## P63/mcm Ti5Si3(10-11) on P63/mmc YSF(10-10)
ML-r2SCAN+rVV10 results
remark: this method failed a lab check
work of separation: 1.3 J/m²

## Ag3AsS4(010) [Pmn2_1]/Si2CN4(100) [Aea2] interface
ML-r2SCAN+rVV10 results
remark: this method failed a lab check
work of separation: 0.7 J/m²

## Pm-3m K3OI(100) on P-3m1 CaZn2As2(0001)
ML-r2SCAN+rVV10 results
remark: this method failed a lab check
work of separation: 1.1 J/m²

## Ti6O(10-10) [P-31c]/MgH2(110) [P4_2/mnm] interface, lattice match 4
ML-r2SCAN+rVV10 results
remark: this method failed a lab check
work of separation: 1.9 J/m²

## Sn(101) [I4_1/amd]/AgGaS2(101) [I-42d] interface
ML-r2SCAN+rVV10 results
remark: this method failed a lab check
work of separation: 0.8 J/m²

## Au(111) [Fm-3m]/Ar(111) [Fm-3m] interface
ML-r2SCAN+rVV10 results
remark: this method failed a lab check
work of separation: 0.2 J/m²

## MgSb2O6(100) [P4_2/mnm]/CaMg2Sb2(10-11) [P-3m1] interface
ML-r2SCAN+rVV10 results
remark: this method failed a lab check
work of separation: 1.4 J/m²

## TiSi2(111) [Fddd]/Ru7B3(0001) [P6_3mc] interface
ML-r2SCAN+rVV10 results
remark: this method failed a lab check
work of separation: 4.8 J/m²

## GaN(110) [F-43m]/SrZrO3(110) [Pm-3m] interface
ML-r2SCAN+rVV10 results
remark: this method failed a lab check
work of separation: 2.0 J/m²

## Ni2Si(001) [Pnma]/InBi(001) [P4/nmm] interface
ML-r2SCAN+rVV10 results
remark: this method failed a lab check
work of separation: 1.6 J/m²

## Fm-3m Co2MnSi(211) on Fd-3m ZnAl2S4(110), fit 2
ML-r2SCAN+rVV10 results
remark: this method failed a lab check
work of separation: 1.6 J/m²

## SrN6(011) [Fddd]/SrZnF4(112) [I4_1/a] interface
ML-r2SCAN+rVV10 results
remark: this method failed a lab check
work of separation: 0.9 J/m²

## Fm-3m LiI(100) on F-43m ZnSe(110)
ML-r2SCAN+rVV10 results
remark: this method failed a lab check
work of separation: 0.3 J/m²

## KI(110) [Fm-3m]/Sr4P2O(101) [I4/mmm] interface
ML-r2SCAN+rVV10 results
remark: this method failed a lab check
work of separation: 0.5 J/m²

## Fd-3m ZrW2(110) on I-42d AgInTe2(110)
ML-r2SCAN+rVV10 results
remark: this method failed a lab check
work of separation: 2.6 J/m²

## AgLaOS(001) [P4/nmm]/GaSb(100) [F-43m] interface
ML-r2SCAN+rVV10 results
remark: this method failed a lab check
work of separation: 1.4 J/m²

## Mo(110) [Im-3m]/Li2O(111) [Fm-3m] interface
ML-r2SCAN+rVV10 results
remark: this method failed a lab check
work of separation: 0.6 J/m²

## Pt5Se4(001) [P2_1/c]/MgO(100) [Fm-3m] interface
ML-r2SCAN+rVV10 results
remark: this method failed a lab check
work of separation: 0.5 J/m²

## Cmc21 Ag2GeS3(100) on R-3c Ga2O3(0001)
ML-r2SCAN+rVV10 results
remark: this method failed a lab check
work of separation: 0.5 J/m²

## ZnAs(010) [Pbca]/CuGaSe2(110) [I-42d] interface
ML-r2SCAN+rVV10 results
remark: this method failed a lab check
work of separation: 0.8 J/m²

## LiAlSi(100) [F-43m]/MgO(100) [Fm-3m] interface
ML-r2SCAN+rVV10 results
remark: this method failed a lab check
work of separation: 0.8 J/m²

## TaRu(110) [P4/mmm]/GeSe(100) [Pnma] interface
ML-r2SCAN+rVV10 results
remark: this method failed a lab check
work of separation: 2.3 J/m²

## WN(0001) [P-6m2]/ZrSiO4(100) [I4_1/amd] interface
ML-r2SCAN+rVV10 results
remark: this method failed a lab check
work of separation: 1.9 J/m²

## Fm-3m AcH2(110) on P63mc CdS(10-10)
ML-r2SCAN+rVV10 results
remark: this method failed a lab check
work of separation: 1.3 J/m²

## TiSi(110) [Pnma]/HfZrO4(001) [P2_1] [ferroelectric hafnia (100)] interface
ML-r2SCAN+rVV10 results
remark: this method failed a lab check
work of separation: 1.7 J/m²

## LaRh2(110) [Fd-3m]/ZnGeN2(010) [Pna2_1] interface
ML-r2SCAN+rVV10 results
remark: this method failed a lab check
work of separation: 2.7 J/m²

## Co(10-10) [P6_3/mmc]/Pr2O2S(01-11) [P-3m1] interface
ML-r2SCAN+rVV10 results
remark: this method failed a lab check
work of separation: 1.4 J/m²

## Cr3C2(100) [Pnma]/Ti5Te4(110) [I4/m] interface, lattice match 2
ML-r2SCAN+rVV10 results
remark: this method failed a lab check
work of separation: 2.1 J/m²

## YSi2(001) [I4_1/amd]/BeTe(110) [F-43m] interface
ML-r2SCAN+rVV10 results
remark: this method failed a lab check
work of separation: 0.4 J/m²

## Ti2AlN(0001) [P6_3/mmc]/Sc2Te3(001) [Fddd] interface
ML-r2SCAN+rVV10 results
remark: this method failed a lab check
work of separation: 2.2 J/m²

## Fm-3m PtIn2(110) on P63/mmc Zn(0001)
ML-r2SCAN+rVV10 results
remark: this method failed a lab check
work of separation: 1.4 J/m²

## InP(110) [F-43m]/RuGe(110) [P2_13] interface
ML-r2SCAN+rVV10 results
remark: this method failed a lab check
work of separation: 1.9 J/m²